Surrogate-model predictions

monoclinic Hf₂Te(001) on an orthorhombic Ag₃Sn(001) substrate was studied in ML-predicted r2SCAN+rVV10, where its interface separation energy equals 1.13 J m-2.
Within ML-predicted r2SCAN+rVV10, cubic ScAl₃(100) on a cubic SrTiO₃(110) substrate (remark: this method failed a lab check: work of separation) is found to have an interface separation energy of 1.48 J m-2.
P-421c Pd4Se(100) on Pnma LaInO3(100) was studied in ML-predicted r2SCAN+rVV10 (remark: this method failed a lab check: work of separation), where its interface separation energy equals 1.57 J m-2.
Within ML-predicted r2SCAN+rVV10, a Pb(001)/fluorite-structured CdF₂(111) stack (remark: this method failed a lab check: a work of adhesion's change between two substrates) is found to have a work of interfacial separation per unit area of 0.56 J m-2.